Properties predicted by machine learning for known or invented materials (not simulated directly):

When C5H8FAgO2 (P212121) is calculated with ML-r2SCAN+rVV10, the electron m* (∥ c) is 3.3 m0.
We ran ML-r²SCAN on ScZrPd4Hg2 (P-6m2) and found that its wavelength of the reflectance dip is 641 nm.